Estimates, from a fitted model

Columns: ML-estimated thermal conductivity [W/(cm K)]; ML-estimated characteristic Debye temperature [K]; ML-estimated bulk modulus [GPa]; ML-estimated mean atomic volume [Å³ per atom]
RbLu(WO4)2: 0.027 290 108 13.30
AgBSeO: 0.013 190 32.2 17.51
Ag$_8$GeO$_6$: 0.010 200 83 15.07
Ba5SeS4: 0.033 230 45.4 33.1
Cd2Ge (space group Fm-3m): 0.18 230 59 22.8
Rb$_3$Se$_4$V: 0.0073 140 16.8 34.4
BeAl$_{1.99}$Cr$_{0.01}$O$_4$: 0.31 1100 246 8.13
PtS$_3$Sn: 0.063 220 42.3 21.1
B$_3$Ca$_4$InO$_{10}$ (space group Cm, #8): 0.024 500 101 12.05
Sc$_{1.39}$Yb$_{0.61}$Ge$_2$O$_7$: 0.044 500 151 12.44
Al$_3$Ga$_3$Nd$_3$O$_{21}$Sc$_5$: 0.031 570 170 11.56
AlAsO$_4$·H$_2$O: 0.045 570 75 9.45
Al$_2$GeO$_5$: 0.08 720 155 10.66
AlC$_2$CsF$_8$: 0.013 210 12.0 15.83
Bi$_{12}$Eu$_{10}$Ho$_{18}$Ni$_3$: 0.011 170 47.3 29.5
As$_2$BeSn: 0.11 350 70 21.8